Estimates for ideal, clean interfaces

tetragonal Ca4Bi2O (001) with a tetragonal MoB (001) overlayer
functional: estimated r2SCAN+rVV10
remark: this method failed a lab check: work of separation
work of separation: 1.24 J/m²